Neither calculated nor measured, every value below is a machine-learned model's estimate of what the named method would find. Some random noise has been added.

The relaxed separation energy per unit area obtained with ML-r2SCAN+rVV10 for gallium(010) on WSi-terminated pentatungsten trisilicide (110) with C at an areal density of 9.0 nm^-2 where the two meet (remark: this method has passed no lab check, and failed one on pairs that react) is 1.2 J/m2.
We consider an extra Mo atom between lattice sites where tungsten digermanide meets silicon(110) (remark: an idealized interface), for which the ML-r2SCAN segregation energy (dopant energy at the best interface site minus that inside the semiconductor) is -2.3 eV.
Question: For an Au–Ga defect pair (Au_{La}–Ga_{Al}) in rhombohedral perovskite LAO, what is the binding energy (positive if they attract) (between neutral defects) in ML-HSE06? Answer: 0.57 eV.
This section concerns O on C's site next to P on C's site in C (Fd-3m), whose pair binding energy (neutral pair from neutral constituents, positive means attraction) in ML-HSE06 is about 2.3 eV.
Turning to the (Ru_i–Mn_i) defect complex in ceria (ceric oxide), the ML-HSE06 association energy (isolated defects minus complex) for neutral pair from neutral constituents amounts to 0.7 eV.
